Estimates only: a machine-learned model predicted what each named method would give, and no value below is a calculation or measurement. Some random noise has been added.

Estimated interfacial work of separation (both surfaces relaxed, impurity retained by the one that binds it more strongly) for the Cu(111)-on-B-ended NbB2(0001) (aluminium diboride structure) interface carrying 1/3 ML of S (remark: this method has passed no lab check, and failed one on pairs that react) (ML-r2SCAN+rVV10): 0.7 J/m².
The ML-r2SCAN data give the dopant segregation energy for Li at an interstitial site at the interface between Er5Si3 (Mn5Si3 type) and Si(111) (remark: an idealized interface) as -0.39 eV.
Based on ML-HSE06, the association energy (energy released on pairing, with all species neutral) for the first-neighbour pair formed by one vanadium atom in place of a host Hf atom and the Cl interstitial in HfSiO4 (I41/amd) is estimated at about 5.83 eV.
Estimated pairing energy (isolated neutral defects minus neutral pair, positive if bound) for SiO2 with substitutional S on the O site sitting right next to the Hf interstitial (ML-HSE06): 0.4 eV.
For reference, the ML-r2SCAN segregation energy per dopant atom for Ti at an interstitial site at the Nb3Au2 (relaxed from COD 1510447)/Ge(001) interface (remark: an idealized interface) is about -2.17 eV.
For the binding energy (drop in energy from two distant neutral defects to one neutral pair) for AlAs with substitutional Br on the As site sitting right next to substitutional Bi on the As site, the ML-HSE06 value is 0.40 eV.
In this work, the binding energy for the nearest-neighbour pair of the Li_i defect and the Fe-on-Si substitution in 3C-SiC (remark: all defects neutral) at the ML-HSE06 level is 2.9 eV.
Turning to an extra Zr atom between lattice sites at the interface of Fe3Si (D03) on SiGe(110) (remark: an idealized interface), the ML-r2SCAN interfacial segregation energy amounts to about -2.6 eV.
Our ML-r2SCAN estimate of the relaxed interfacial work of separation for the Hf(0001)/CoSi(001) (FeSi structure) boundary decorated with 1.1e15 C atoms per square centimetre (remark: not checked against measurements) is about 1.5 J/m2.
